Machine-learning estimates for real and hypothetical materials (not calculations)

crystal; space group; theory; energy separation ΔE to the next valence band [eV]
MgInGaS4; P4122, no. 91; ML-r2SCAN+rVV10; 0.003
LuNpSe4(SeH)2; P-1, no. 2; ML-r²SCAN; 0.163
Ce2Y2HN5; R-3, no. 148; ML-r²SCAN; 0.039
Ca2ScAlSe5; Cmc21; ML-r2SCAN+rVV10; 0.005
Li3GeCl5; P212121, no. 19; ML-r2SCAN+rVV10; 0.000
Sc3GaO6; Cmc21, no. 36; ML-r²SCAN; 0.099
Mg6Al4Ga2Se15; C2, no. 5; ML-r2SCAN+rVV10; 0.017
Tl2PO3; Pbca; ML-r²SCAN; 0.000
SrGeN2; I-42d, no. 122; ML-r²SCAN; 0.485
Rb2Pb2US6; C2/m, no. 12; ML-r2SCAN+rVV10; 0.330
Ba2CeThN4; P2/m; ML-r²SCAN; 0.163
FeV16Si7O56; P-1, no. 2; ML-r²SCAN; 0.058